# Estimates from a network trained on simulations for known or invented materials

* Sr(001) on KTaO$_3$(110): ML-r2SCAN+rVV10 (remark: this method failed a lab check) Young contact angle θ$_Y$ 0 °
* Cr(110) on TiB(101): ML-r2SCAN+rVV10 (remark: this method failed a lab check) Young contact angle θ$_Y$ 72 °